{"formula": "amorphous La1O1.09N0.27 on monolayer MoS2", "xc": "ML-r2SCAN with hybrid band edges", "remark": "a learned potential made the glass; this method failed a lab check", "electron barrier [eV]": 2.57}
{"formula": "interface between a-Hf0.5Sc0.5O1.27N0.32 and 1L-MoS2", "xc": "ML-r2SCAN with hybrid band edges", "remark": "a learned potential made the glass; this method failed a lab check", "electron barrier [eV]": 2.27}